# Surrogate-model predictions for materials that may not exist

ML-HSE06 with spin–orbit coupling gives the CdSe/CdSe0.4375S0.5625 interface on InAs(001) (remark: this method failed a lab check) a conduction band offset E_c(CdS0.5625Se0.4375) − E_c(CdSe) of 0.07 eV. ML-HSE06 with spin–orbit coupling predicts that the Al0.8125In0.1875As/Al0.5625In0.4375As interface on InP(001) (remark: this method failed a lab check) has a conduction band offset E_c(In0.4375Al0.5625As) − E_c(In0.1875Al0.8125As) of -0.16 eV. ML-HSE06 with spin–orbit coupling gives the CdTe0.25S0.75/AlP0.4375As0.5625 interface on InP(001) (remark: this method failed a lab check) a conduction band offset E_c(AlAs0.5625P0.4375) − E_c(CdS0.75Te0.25) of 0.50 eV. ML-HSE06 with spin–orbit coupling gives the Ga0.125In0.875As/Al0.3125In0.6875P interface on GaAs(001) (remark: this method failed a lab check) a conduction band offset E_c(In0.6875Al0.3125P) − E_c(In0.875Ga0.125As) of 0.88 eV. ML-HSE06 with spin–orbit coupling gives the AlP/Ga0.3125Al0.6875P interface on GaAs(001) (remark: this method failed a lab check) a conduction band offset E_c(Al0.6875Ga0.3125P) − E_c(AlP) of 0.14 eV. ML-HSE06 with spin–orbit coupling predicts that the AlSb/Hg0.3125Zn0.6875Se0.375Te0.625 interface on GaSb(110) (remark: this method failed a lab check) has a conduction band offset E_c(Hg0.3125Zn0.6875Se0.375Te0.625) − E_c(AlSb) of -0.90 eV. ML-HSE06 with spin–orbit coupling gives the Al0.8125In0.1875As/In0.25Al0.75As0.875Sb0.125 interface on AlAs0.4375Sb0.5625(001) (remark: this method failed a lab check) a conduction band offset E_c(In0.25Al0.75As0.875Sb0.125) − E_c(In0.1875Al0.8125As) of 0.06 eV. ML-HSE06 with spin–orbit coupling gives the Al0.375In0.625As/In0.4375Al0.4375Ga0.125P interface on InP(110) (remark: this method failed a lab check) a conduction band offset E_c(In0.4375Al0.4375Ga0.125P) − E_c(In0.625Al0.375As) of 0.18 eV. ML-HSE06 with spin–orbit coupling predicts that Hg0.625Cd0.375S/InAs0.5P0.5 on InP(001) (remark: this method failed a lab check) has a conduction band offset E_c(InAs0.5P0.5) − E_c(Hg0.625Cd0.375S) of 0.55 eV. ML-HSE06 with spin–orbit coupling predicts that In0.5Al0.5As/InP0.375Sb0.625 on GaAs(001) (remark: this method failed a lab check) has a conduction band offset E_c(InP0.375Sb0.625) − E_c(In0.5Al0.5As) of -0.47 eV. ML-HSE06 with spin–orbit coupling predicts that the Ga0.375In0.625As/In0.25Al0.625Ga0.125As0.3125Sb0.6875 interface on GaSb(001) (remark: this method failed a lab check) has a conduction band offset E_c(In0.25Al0.625Ga0.125As0.3125Sb0.6875) − E_c(In0.625Ga0.375As) of 1.14 eV. ML-HSE06 with spin–orbit coupling gives In0.375Al0.625N/Mg0.375Cd0.25Zn0.375O on GaN(0001) (remark: this method failed a lab check) a conduction band offset E_c(Mg0.375Cd0.25Zn0.375O) − E_c(In0.375Al0.625N) of -0.07 eV. ML-HSE06 with spin–orbit coupling predicts that the Zn0.8125Mg0.1875O/Mg0.1875Cd0.0625Zn0.75O interface on ZnO(10−10) (remark: this method failed a lab check) has a conduction band offset E_c(Mg0.1875Cd0.0625Zn0.75O) − E_c(Mg0.1875Zn0.8125O) of -0.16 eV. ML-HSE06 with spin–orbit coupling gives the Ga0.875In0.125N/In0.25Al0.625Ga0.125N interface on GaN(0001) (remark: this method failed a lab check) a conduction band offset E_c(In0.25Al0.625Ga0.125N) − E_c(In0.125Ga0.875N) of 0.35 eV. ML-HSE06 with spin–orbit coupling gives the AlAs/Ga0.4375Al0.5625As interface on In0.1875Ga0.8125As(001) (remark: this method failed a lab check) a conduction band offset E_c(Al0.5625Ga0.4375As) − E_c(AlAs) of 0.22 eV. ML-HSE06 with spin–orbit coupling predicts that the GaAs/In0.6875Al0.1875Ga0.125P interface on GaAs(110) (remark: this method failed a lab check) has a conduction band offset E_c(In0.6875Al0.1875Ga0.125P) − E_c(GaAs) of 0.17 eV. ML-HSE06 with spin–orbit coupling predicts that the Al0.1875In0.8125As/In0.8125Al0.0625Ga0.125As0.5P0.5 interface on In0.875Ga0.125As(001) (remark: this method failed a lab check) has a conduction band offset E_c(In0.8125Al0.0625Ga0.125As0.5P0.5) − E_c(In0.8125Al0.1875As) of 0.07 eV. ML-HSE06 with spin–orbit coupling gives the In0.25Al0.5625Ga0.1875As0.5Sb0.5/Al0.0625In0.9375As interface on In0.0625Ga0.9375Sb(001) (remark: this method failed a lab check) a conduction band offset E_c(In0.9375Al0.0625As) − E_c(In0.25Al0.5625Ga0.1875As0.5Sb0.5) of -0.88 eV. ML-HSE06 with spin–orbit coupling gives the GaAs/Ga0.8125Al0.1875As interface on In0.375Ga0.625As(001) (remark: this method failed a lab check) a conduction band offset E_c(Al0.1875Ga0.8125As) − E_c(GaAs) of 0.13 eV. ML-HSE06 with spin–orbit coupling gives the Cd0.875Zn0.125S/Ga0.4375In0.5625P interface on AlP0.625Sb0.375(001) (remark: this method failed a lab check) a conduction band offset E_c(In0.5625Ga0.4375P) − E_c(Zn0.125Cd0.875S) of 0.49 eV. ML-HSE06 with spin–orbit coupling gives the Ge0.96875Si0.03125/Hg0.4375Cd0.5625S0.625Se0.375 interface on In0.555Ga0.445As(001) (remark: this method failed a lab check) a conduction band offset E_c(Hg0.4375Cd0.5625S0.625Se0.375) − E_c(Si0.03125Ge0.96875) of -0.52 eV. ML-HSE06 with spin–orbit coupling predicts that In0.125Al0.6875Ga0.1875N/AlSb on Mg0.375Zn0.625O(0001) (remark: this method failed a lab check) has a conduction band offset E_c(AlSb) − E_c(In0.125Al0.6875Ga0.1875N) of -0.28 eV. ML-HSE06 with spin–orbit coupling gives the Cd0.9375Zn0.0625Se/GaAs interface on GaAs(001) (remark: this method failed a lab check) a conduction band offset E_c(GaAs) − E_c(Zn0.0625Cd0.9375Se) of 0.58 eV. ML-HSE06 with spin–orbit coupling predicts that the AlAs/Ge0.3125Si0.6875 interface on In0.125Al0.875As(001) (remark: this method failed a lab check) has a conduction band offset E_c(Si0.6875Ge0.3125) − E_c(AlAs) of -0.45 eV.